Approximate values: calculated results with some random noise added.

Applied to the cubic Cs₂PbCl₆(100)/rhombohedral Ga₂O₃(01-12) heterointerface, approximate r2SCAN+rVV10 with HSE06 band edges gives the valence offset (film less substrate) as 0.0 eV.
The approximate r2SCAN+rVV10 with HSE06 band edges functional places the electron barrier for monolayer GaTe on Tl(0001) (remark: this method failed a lab check: a barrier's change between two contacts, against spectra) at -0.30 eV.
Next is a-Al₂Hf₂O₇ on 4H-SiC (remark: a learned potential made the glass), where approximate r2SCAN with hybrid band edges puts the hole barrier at about 2.35 eV.
For the electron barrier for a film of W₅Si₃ on diamond(001) (remark: this method failed its lab check), the approximate r2SCAN with HSE06 band edges value is about 4.68 eV.
For the segregation energy per defect of Cu Σ11(113) GB + O_i (site 1, 3× supercell), approximate LDA (Quantum ESPRESSO, on a learned potential's structure) yields -0.7 eV.
Result for Ta3Zr on amorphous HfO2 (remark: a learned potential made the glass), approximate r²SCAN level, unrelaxed work of separation: about 3.07 J/m².
The approximate r²SCAN value of the energy relative to the main interface site (in place of In, in the interior of In0.5Ga0.5P) for the Ge-for-Ga or Ge-for-In substitution at the heterointerface of In₀.₅Ga₀.₅P on (001)-oriented GaAs (1.56×10¹⁴ per cm²) is 0.1 eV.
The migration barrier (at least along [1 0 -1]) for P migration by the interstitial mechanism in ZnTe (F-43m, zinc-blende, charge -1) (remark: The final single points moved r2SCAN's barrier by -0.15 eV, so it depends on the k-points, or on which electronic state a run finds), according to approximate HSE06, is about 0.6 eV.
The approximate r²SCAN functional places the segregation energy at the deepest site for F in Ag at 850 K at about -1.2 eV.
Density functional theory with approximate HSE06 puts the binding energy (positive if they attract) (between neutral defects) for a vacant gallium site neighboring a calcium atom occupying a gallium lattice site in β-gallium(III) oxide (remark: Ca_Ga–v_Ga(0) can rearrange into a lower defect; Ca_Ga–v_Ga can rearrange into a lower defect; v_Ga can rearrange into a lower defect) at about 2.35 eV.
[approximate r²SCAN] The migration barrier (along [0 0 1]) for vanadium interstitial migration in tetragonal tin dioxide (SnO₂) (P4₂/mnm, rutile, triply positive, unpaired electrons: 2) is 0.97 eV.
Note on the fluorine interstitial at the interface between In₀.₅Al₀.₅P and the In₀.₅Ga₀.₅P(001) substrate (1.55×10¹⁴ per cm²): segregation energy (from the interior of In0.5Ga0.5P) with approximate r²SCAN is -0.52 eV.
If you need the segregation energy from the bulk for Se_Si at the a-Ti₀.₅₀Si₀.₅₀/Si contact (sample 14, plane 1, site 3, neighbours: 4 Ti, 2 Si), approximate r2SCAN (VASP, relaxed) gives -1.6 eV.
For reference, the approximate HSE06 transition level above valence band (+1/0) for a magnesium atom occupying an aluminum lattice site neighboring a gallium atom occupying an aluminum lattice site in theta-aluminum oxide is 0.00 eV.
With the approximate r²SCAN functional, the energy relative to the main interface site (in place of Si, in the fifth atomic layer of Si) for Mg in place of Ge or Si at the interface of Ge on Si(110) (1.59×10¹⁴ per cm²) works out to about 1.00 eV.
The predicted work of separation for B1 HoAs(100) on cubic LaPd₃(100), using approximate r2SCAN+rVV10, is 2.87 J/m².
Applied to tetragonal TeO₂(110) on trigonal La₂O₃(0001), approximate r2SCAN+rVV10 gives the work of separation as 0.60 J/m².
